ML estimates for real and hypothetical materials (not first-principles results)

| Compound | Theory | Remark | Hole barrier from the first layer into the second [eV] |
|---|---|---|---|
| Sr0.5Pb0.5HfO3/KTaO3 grown on CaTi0.75Ge0.25O3(001) | an ML model of a dielectric-dependent hybrid with spin–orbit coupling | this method failed a lab check | 1.34 |
| La0.5Bi0.5Sc0.25Lu0.75O3/SrSnO3 on BaSn0.5Ge0.5O3(001) | an ML model of a dielectric-dependent hybrid with spin–orbit coupling | this method failed a lab check | 1.73 |